These calculated values have been blurred a little, so none is exact.

What does approximate HSE06 give for the association energy (isolated defects minus complex) for neutral pair from neutral constituents of the (Mg_Si–S_C) defect complex in 4H-carborundum? 5.85 eV.
With exchange and correlation described by approximate r²SCAN, the valence-band offset (Si₀.₅Ge₀.₅ minus Ge) for the interface of Si0.5Ge0.5 on Ge(001) (remark: the alloy is an ordered stand-in) is -0.04 eV.
Approximate HSE06 puts the metastable charge-state transition level (+1/0) referenced to the VBM for the (C_O–Y_Zr) defect complex in monoclinic zirconium oxide (P2₁/c) at about 2.77 eV.
Evaluating the conduction-band offset (BiI₃ minus InSe) for a vertical bismuth triiodide/indium monoselenide heterostructure of monolayers with approximate r2SCAN+rVV10 with HSE06 band edges gives -0.96 eV.
Checked the approximate r²SCAN three-dimensional diffusion barrier (upper limit) for vacancy-mediated Si diffusion on the Al sublattice in θ-aluminium oxide (C2/m, charge state -2) and got about 3.82 eV.
Question: For F migration by the vacancy mechanism in Sc2O3 (Ia-3, bixbyite, on O's site, paired with a vacancy of O, charge +1) (remark: At the highest saddle the closed shell isn't the lowest electronic state), what is the maximum saddle-point energy of jumps in which the solute moves in approximate r²SCAN? Answer: 2.13 eV.
For reference, the approximate r²SCAN minimum energy found with respect to the nearest pair for charge 0 and defect–defect distance 4.08 Å for the (N_O–P_Ge) defect complex in hexagonal germanium oxide is 0.65 eV.
With the approximate r2SCAN+rVV10 with HSE06 band edges functional, the valence-band offset (InOCl minus MgCl₂) for a vertical magnesium chloride/indium oxychloride heterostructure of monolayers (remark: this method failed a lab check: barrier for holes) works out to about 0.72 eV.
The entry for Fd-3m YPt2(100) on P63/mmc LaSeF(10-10) (remark: this method failed a lab check: a barrier's change between two metals on one substrate) records the approximate r2SCAN+rVV10 with HSE06 band edges ΦBn as 0.0 eV.
For the (Hᵢ–Nᵢ) defect complex in wurtzite gallium mononitride, the association energy (isolated defects minus complex) for (Hᵢ-Nᵢ)⁺² from Hᵢ⁺¹ + Nᵢ⁺¹ expected from approximate HSE06 is 0.18 eV.
Method: approximate r²SCAN; property: maximum saddle-point energy of jumps in which the solute moves; structure: vacancy-mediated Sn diffusion on the B sublattice in zinc-blende boron monoarsenide (F4̄3m, charge state -2) (remark: The r2SCAN search in 216 sites also met a path whose top is at only about 3.6 eV); value: 1.73 eV.
Estimated interfacial segregation energy (Si bulk reference) for substitutional Mg on the Si site at the GaP/Si(001) interface (areal density 0.84 × 10¹⁴ cm⁻²) (approximate r²SCAN): -1.86 eV.
